Surrogate-model predictions

3C-SiC in F-43m, Cl on Si's site next to P on C's site / ML-estimated HSE06 hybrid DFT (remark: shallow levels aren't counted) / transition level above valence band (+3/+2) 0.24 eV
MgO, Zn–Ga defect pair (Zn$_\text{Mg}$–Ga$_\text{Mg}$) / ML-HSE06 hybrid DFT (remark: shallow levels aren't counted) / transition level below conduction band (+2/+1) 5.99 eV
monoclinic ZrO$_{2}$ in No. 14, vanadium diffusing interstitially, q=+3 / ML-predicted HSE06 hybrid DFT / migration barrier 2.32 eV
CuAu-type InGaAs$_{2}$, Cl–Li defect pair (Cl$_\text{i}$–Li$_\text{Ga}$), ordered alloy phase / ML-predicted HSE06 hybrid DFT / binding energy (positive if they attract) (Fermi level at the valence band's top) 1.18 eV
monoclinic HfO$_{2}$ in No. 14, Li–Nb defect pair (Li$_\text{i}$–Nb$_\text{Hf}$) / ML-estimated HSE06 hybrid DFT (remark: shallow levels aren't counted) / transition level below conduction band (+2/+1) 2.21 eV
InP, vacancy–La defect pair (V$_\text{In}$–La$_\text{In}$) / estimated HSE06 hybrid DFT / binding energy (positive if they attract) (La_In(0) + v_In(0) → La_In–v_In(0)) 0.54 eV
rutile SnO$_{2}$ in No. 136, C diffusing interstitially, q=0 / ML-estimated r2SCAN meta-GGA / migration barrier 1.68 eV
monoclinic Ga$_{2}$O$_{3}$, O–S defect pair (O$_\text{i}$–S$_\text{O}$) / ML-predicted HSE06 hybrid DFT (remark: shallow levels aren't counted) / transition level above valence band (+2/0) 2.34 eV
diamond cubic Si in Fd-3m, Ag on Si's site next to Ga on Si's site / ML-estimated HSE06 hybrid DFT / binding energy (positive if they attract) (between neutral defects) 1.33 eV
AlN, Be–Sn defect pair (Be$_\text{i}$–Sn$_\text{Al}$) / estimated HSE06 hybrid DFT (remark: shallow levels aren't counted) / transition level above valence band (+1/-1) 4.58 eV
bixbyite Y$_{2}$O$_{3}$ in No. 206, V$_\text{Y}$-mediated Na$_\text{Y}$ diffusion, q=-5 / ML-r2SCAN meta-GGA / migration barrier 2.3 eV
GaN, Be–vacancy defect pair (Be$_\text{i}$–V$_\text{N}$) / ML-predicted HSE06 hybrid DFT / binding energy (positive if they attract) (between neutral defects) 2.69 eV